Ba8RhPt2In [P2/m] by ML-r2SCAN meta-GGA -> daylight through a 10 nm film 49.1 %